Estimates, from a fitted model

Columns: ML-estimated nanoindentation hardness [GPa]; ML-estimated temperature of fusion [K]; ML-estimated ΔH_f [eV/atom]
Fe5SiGe2 is 6.9 1300 -0.21
Cr2SeS is 2.8 1500 -0.71
tetragonal Pd2TmGe2 (I4/mmm, No. 139) is 3.5 1600 -0.79
Nb3Rh0.94Au0.06 is 6.7 2100 -0.28
TiNbVMoW is 5.3 2000 -0.08
Ni0.16Ir0.24Fe0.4Cr0.2 is 2.4 1600 -0.11
Pnnm Ga0.7B0.3 is 6.4 670 0.00
BaNi6B6Os6 is 16 1900 -0.22
Ti0.82Ta0.09S0.01Al1.08 is 4.5 1700 -0.41
Ti0.18Nb0.82C is 30 3500 -0.78
PbAgLaS3 is 1.5 1300 -1.23
VTaTmNaC4 is 14 2300 -0.42
Al4ZnSe7 is 3.2 1500 -1.08
Im-3m HfWTa is 4.0 3000 -0.09
Zr2As2O is 6.2 1900 -1.81
Sr2P is 2.0 1500 -1.00
GdHfZrTiNb is 2.8 1500 -0.11
hexagonal Hf0.2Nb0.8B2 (P6/mmm, No. 191) is 24 3300 -0.79
Ni3Pb3Pd9Y is 3.3 1300 -0.37
HoAl3C3 is 12 2300 -0.50
NdMnAl2 is 5.0 1400 -0.40
EuHoKS3 is 2.0 1700 -2.24
NiBaTe2 is 1.8 1400 -1.01
CoB4 is 21 1800 -0.18